Compound	Space group	System	Method	Remark	Result
a-Ga0.8Sr0.2O0.884N0.344	-	-	an ML model of a learned potential	-	density 4.35 g/cm³
amorphous Si70Al26Ta4 oxide	-	-	an ML model of a learned potential	-	density 2.50 g/cm³
Mg0.0625Cd0.0625Zn0.875O/AlN heterostructure, pseudomorphic on GaN(0001)	-	-	ML-HSE06 + spin-orbit coupling	this method failed a lab check	electron barrier from the first layer into the second 1.72 eV
W (110) contact to 1L GeSe	-	-	ML-r²SCAN+rVV10	-	unrelaxed work of separation 4.05 J/m²
Ga3Zn5	Pbam	-	ML-r2SCAN	-	shear modulus 16.9 GPa
Fd-3m Mg2GeO4(111) on P63mc MgTe(10-10)	-	-	ML-r²SCAN+rVV10 with HSE06 band edges	-	valence offset (film less substrate) -2.94 eV
EuH5Mg2SbZn	P-1	-	ML-r2SCAN	-	hole mass 4.2 m_e
PdSe2O5	C2/c	Dy on Pd's site	ML-HSE06	further charges may be stable; 4f levels left out	transition level above valence band (+1/0) 1.96 eV
MgBe3Se8O20	R3m	-	ML-r²SCAN+rVV10	-	hole mass 8.2 m_e
amorphous In46Si35Zn19 oxide	-	-	ML-r2SCAN	a learned potential made the glass	static dielectric constant 10.8
LaPd5/ZnS (001)	-	-	ML-r²SCAN with HSE06 band edges	this method failed a lab check	electron barrier 1.25 eV
a-(Ta2O5)0.387(TiO2)0.319(Al2O3)0.16(P2O5)0.134	-	-	ML-r²SCAN with HSE06's shift	a learned potential made the glass; this method failed a lab check	estimated Tauc gap 4.45 eV
V13Fe3Te2Rh	Amm2	-	ML-r2SCAN	-	plasma frequency 1.88 eV
Sc3HfN4	Pm-3m	-	ML-r2SCAN	-	resistivity at 300 K 10.8 μΩ cm
BaPt	P42/mnm	Ba–Pt antisite pair, charge: 0	ML-r2SCAN	-	energy to exchange two nearby atoms 4.75 eV
Br4GeSr4	C2/m	(110) surface	ML-r2SCAN	-	ionization potential 3.11 eV